# Approximate values from a learned model for real and hypothetical materials

* MgCu2Sn (Fm-3m): ML-r²SCAN E_form -0.03 eV atom⁻¹
* Ba2Ge3O8 (P-3), (0001) surface: ML-r²SCAN ionization potential 4.45 eV
* Bi2OS2 (001)/CuInS2 (101): ML-r2SCAN+rVV10 (remark: this method failed a lab check) W_sep 0.41 J m⁻²
* β-Al0.25In0.5Ga1.25O3/β-Al1.5In0.25Ga0.25O3 on β-In0.5Ga1.5O3(010): an ML model of a dielectric-dependent hybrid+SOC (remark: this method failed a lab check) conduction-band offset (β-Al1.5In0.25Ga0.25O3 minus β-Al0.25In0.5Ga1.25O3) 1.08 eV